* monoclinic Au2CaSb2 in P21/m: ML-r2SCAN meta-GGA largest principal value of ω_p 3.8 eV
* rhombohedral LaZnCu2O6 in R-3: ML-r2SCAN meta-GGA largest principal value of ω_p 1.9 eV
* triclinic Rh9Ir2MnCe in P1: ML-r2SCAN meta-GGA largest principal value of ω_p 3.6 eV
* hexagonal ScYCS in P-6m2: ML-r2SCAN meta-GGA largest principal value of ω_p 0.6 eV
* monoclinic AlLa5 in C2/m: ML-r2SCAN meta-GGA largest principal value of ω_p 3.4 eV
* trigonal Ag4Sb3Zn in P31m: ML-r2SCAN meta-GGA largest principal value of ω_p 5.2 eV
* Lu6Sc6Cu5Sn in P3m1: ML-r2SCAN meta-GGA largest principal value of ω_p 1.9 eV
* orthorhombic Ga3Ca2Si in Pmm2: ML-r2SCAN meta-GGA largest principal value of ω_p 3.9 eV
* orthorhombic CrMo5V2 in Pbam: ML-r2SCAN meta-GGA largest principal value of ω_p 6.1 eV
* orthorhombic InZr3 in Cmcm: ML-r2SCAN meta-GGA largest principal value of ω_p 3.0 eV
* hexagonal Cu4Ag6Sr in P-6m2: ML-r2SCAN meta-GGA largest principal value of ω_p 6.2 eV
* tetragonal Cu9AgSc2 in P4/mmm: ML-r2SCAN meta-GGA largest principal value of ω_p 5.2 eV
* rhombohedral NiCo3Mg2 in R-3m: ML-r2SCAN meta-GGA largest principal value of ω_p 5.9 eV
* monoclinic ReMo6 in C2/m: ML-r2SCAN meta-GGA largest principal value of ω_p 7.3 eV
* trigonal Nd2Cu6Ge5Ir2 in P-3m1: ML-r2SCAN meta-GGA largest principal value of ω_p 4.5 eV
* Sr2SiZn16 in R3m: ML-r2SCAN meta-GGA largest principal value of ω_p 4.0 eV
* orthorhombic PdSB in Fdd2: ML-r2SCAN meta-GGA largest principal value of ω_p 2.0 eV
* Zr8Zn3Co3Ge4Ru6 in R3m: ML-r2SCAN meta-GGA largest principal value of ω_p 2.0 eV
* hexagonal Pt3Ga2Sr in P6/mmm: ML-r2SCAN meta-GGA largest principal value of ω_p 8.3 eV
* orthorhombic Ru5CoHf6 in Immm: ML-r2SCAN meta-GGA largest principal value of ω_p 3.9 eV
* tetragonal CoCa4 in I41/amd: ML-r2SCAN meta-GGA largest principal value of ω_p 2.5 eV
* ZrTa6C3S6 in C2/m: ML-r2SCAN meta-GGA largest principal value of ω_p 4.7 eV
* hexagonal RuMnCrSi in P-62m: ML-r2SCAN meta-GGA largest principal value of ω_p 3.2 eV
* orthorhombic Rh2Pt9Os4Nb9 in Immm: ML-r2SCAN meta-GGA largest principal value of ω_p 4.7 eV